# Neural-network predictions for materials that may not exist (not simulated directly)

ML-r2SCAN meta-GGA run on hexagonal ordered Mg0.5Cd0.5VClO3 [P6_3/m] finished: electron effective mass = 11.9 mₑ
ML-r2SCAN+rVV10 run on monoclinic B10H12ClNO3 [P2_1] finished: electron effective mass = 6.5 mₑ
ML-r2SCAN+U+rVV10 run on tetragonal Tl3Cd2Cl2F5 [I4/mmm] finished: electron effective mass = 0.50 mₑ
ML-r2SCAN meta-GGA run on triclinic Tl3RuF6 [P-1] finished: electron effective mass = 17.2 mₑ
ML-r2SCAN+rVV10 run on Na2AgInCl6 [Fm-3m] finished: electron effective mass = 0.39 mₑ
ML-r2SCAN meta-GGA run on trigonal LaHfNbO5 [P3] finished: electron effective mass = 3.1 mₑ
ML-r2SCAN+rVV10 run on orthorhombic LaScO3 [Pnma] finished: electron effective mass = 1.54 mₑ
ML-r2SCAN meta-GGA run on Tb4Ti3O12 [P-1] finished: electron effective mass = 6.6 mₑ
ML-r2SCAN meta-GGA run on monoclinic Sr6Tl2Zn3MoPd3O19 [C2] finished: electron effective mass = 1.36 mₑ
ML-r2SCAN meta-GGA run on orthorhombic TlVO(SO4)2 [P2_12_12_1] finished: electron effective mass = 3.5 mₑ
ML-r2SCAN meta-GGA run on tetragonal Fr2NaBrF6 [I4/mmm] finished: electron effective mass = 3.6 mₑ
ML-r2SCAN+rVV10 run on monoclinic BeB15As3CN14 [P2_1] finished: electron effective mass = 0.62 mₑ
ML-r2SCAN+rVV10 run on rhombohedral Na2PdF6 [R-3] finished: electron effective mass = 8.1 mₑ
ML-r2SCAN+rVV10 run on monoclinic AgHg2BS4 [C2/c] finished: electron effective mass = 0.222 mₑ
ML-r2SCAN+rVV10 run on triclinic C7H11ClOS [P-1] finished: electron effective mass = 4.9 mₑ
ML-r2SCAN+rVV10 run on rhombohedral ZrNBr [R-3m] finished: electron effective mass = 0.81 mₑ
ML-r2SCAN+rVV10 run on K3TlPu2Se6 [C2/m] finished: electron effective mass = 12.7 mₑ
ML-r2SCAN meta-GGA run on CsNH2 [P1] finished: electron effective mass = 0.46 mₑ
ML-r2SCAN meta-GGA run on tetragonal Hg2HfSiP4 [I-4] finished: electron effective mass = 0.39 mₑ
ML-r2SCAN meta-GGA run on monoclinic Tb3Si2S8Br [C2/c] finished: electron effective mass = 1.50 mₑ
ML-r2SCAN+rVV10 run on monoclinic RbAgZrPoO2 [P2_1/m] finished: electron effective mass = 0.57 mₑ
ML-r2SCAN+rVV10, without spin-orbit coupling, over all directions run on triclinic C4H16B5NO11 [P1] finished: electron effective mass = 0.80 mₑ
ML-r2SCAN+rVV10 run on rhombohedral ordered AgSn0.5Ge0.5Cl3 [R3] finished: electron effective mass = 1.36 mₑ
ML-r2SCAN meta-GGA run on trigonal Th2O(VO4)2 [P-3m1] finished: electron effective mass = 4.0 mₑ
ML-r2SCAN, over all directions run on trigonal DyLuAg2TeO7 [P-3m1] finished: electron effective mass = 0.41 mₑ
ML-r2SCAN meta-GGA run on tetragonal Al2Sn3GeO11 [I4/m] finished: electron effective mass = 0.32 mₑ
ML-r2SCAN+U run on monoclinic Sc(SeO4)F [C2/c] finished: electron effective mass = 1.40 mₑ
ML-r2SCAN+rVV10 run on monoclinic K2LaInBr6 [P2_1/c] finished: electron effective mass = 12.2 mₑ
ML-r2SCAN+rVV10 run on Si7H16C12N5O2F [P-1] finished: electron effective mass = 4.9 mₑ
ML-r2SCAN+rVV10, without spin-orbit coupling, over all directions run on tetragonal Cs2Ge2Se5 [I-42m] finished: electron effective mass = 0.84 mₑ
ML-r2SCAN+rVV10 run on orthorhombic CsK2CdBr5 [Immm] finished: electron effective mass = 0.45 mₑ
ML-r2SCAN+rVV10 run on orthorhombic BaSnMnS3 [Cmcm] finished: electron effective mass = 0.97 mₑ